Estimates from a network trained on simulations for possibly hypothetical materials.

We ran ML-r²SCAN on Ca2OCl2 (P21/c, no. 14) and found that its κ_L (avg., isotopically pure, 300 K, r2SCAN-BTE) is 1.86 W/(m K). When Mg3Be3Te2Se4 (P4/mmm) is calculated with ML-r2SCAN+rVV10, the κ_L (avg., isotopically pure, 300 K, r2SCAN-BTE) is 10.1 W/(m K).